Predictions of a model fitted to DFT for materials that may not exist (not calculations):

Compound, Symmetry, System, Method, Remark, Result
Mg3CdTe4, P-43m, "interstitial Nb, in the growth that favours it most", ML-r2SCAN+rVV10 with HSE06 band edges, further charges may be stable, formation energy (E_F = E_g/2) 3.01 eV
PtMgAg2, "Fm-3m, no. 225", -, ML-r²SCAN, -, G 36.0 GPa
ZnAg2S2 (0001) surface, "P-3m1, no. 164", from the bulk band edges, ML-HSE06, -, valence band maximum below the vacuum level 5.46 eV
zinc-blende ZnTe, -, Zn on the Te site, ML-r2SCAN with HSE06 band edges, further charges may be stable, trap level E_t − E_v (0/1+) 0.95 eV
β-Al1.25In0.5Ga0.25O3/β-Al0.75In0.25GaO3 on β-Al0.75Ga1.25O3(−201), -, -, an ML model of a dielectric-dependent hybrid+SOC, this method failed a lab check, valence-band edge of β-Al1.25In0.5Ga0.25O3 above that of β-Al0.75In0.25GaO3 0.08 eV
"a-ZrO2–crystalline Zr3TaN4 interface, with 2 O/nm² at the interface", -, -, ML-r²SCAN, a learned potential made the glass, work of separation with slabs frozen at the interface geometry 4.54 J/m²
ErOsCo (017) surface, "Imma, no. 74", -, ML-r²SCAN, -, workfunction 3.67 eV
Sc2RhAl (311) surface, "Fm-3m, no. 225", -, ML-r²SCAN, -, workfunction 3.42 eV
Y4GaS3 (110) surface, "P4122, no. 91", -, ML-RPBE, -, N adsorption energy (RPBE) -0.72 eV
Sr2BeN2 (010) surface, "C2/m, no. 12", -, ML-r²SCAN, -, valence band maximum below the vacuum level 2.67 eV
Fddd TiGe2(010) on P4/nmm LaSF(001), -, -, ML-r2SCAN+rVV10 with HSE06 band edges, this method failed a lab check, E_c − E_F at the interface -0.13 eV
BiScO3/PbHfO3 interface (substrate: KTaO3(001)), -, -, an ML model of a dielectric-dependent hybrid+SOC, this method failed a lab check, valence-band edge of BiScO3 above that of PbHfO3 0.06 eV